Values estimated by a neural network for materials that may not exist

With ML-DFT-HSE06, we obtain for Cu<sub>2</sub>O<sub>4</sub>Si (Fd-3m) an electronic polarisability of 7.9 Å³ per formula unit.
Calculations on CaMn<sub>3</sub>O<sub>8</sub>Si<sub>2</sub> (Pmn2<sub>1</sub>) with ML-r2SCAN+U shifted to the HSE06 gap yield an efficiency of an ideal solar cell 0.5 μm thick by direct absorption of 0.0 %.
With ML-r2SCAN+rVV10 with HSE06 band edges, we obtain for MgCl<sub>2</sub> (0001) [P-3m1] on a SiO<sub>2</sub> (10-10) [P3<sub>2</sub>21] substrate a conduction offset (film less substrate) of 0.18 eV.
With ML-DFT-r2SCAN, we obtain for Ni<sub>3</sub>Sn<sub>2</sub>Te<sub>2</sub> (P-4m2) a magnetisation of 0.026 T.